{"compound": "Ni18Ge5Ir12Au10", "space_group": "P2/m, no. 10", "method": "ML-r2SCAN meta-GGA", "estimated E_gap [eV]": 0.00}
{"compound": "ordered Ga0.25Al0.75N", "space_group": "R3m, no. 160", "method": "ML-r2SCAN meta-GGA", "estimated E_gap [eV]": 3.81}
{"compound": "LiCo5Se8", "space_group": "F-43m", "method": "ML-r2SCAN meta-GGA", "estimated E_gap [eV]": 0.00}
{"compound": "Si2TeAsAu2", "space_group": "P21/c, no. 14", "method": "ML-r2SCANh", "estimated E_gap [eV]": 1.13}